Machine-learning estimates, not calculations

Task: estimate the ML-predicted r²SCAN result for the hydrogen–vacancy pair moving on the iridium sublattice in Ir.
Answer: migration barrier 1.02 eV

Task: estimate the ML-predicted HSE06 result for the silicon–vacancy pair moving on the germanium sublattice in Ge (q = -2).
Answer: migration barrier 1.27 eV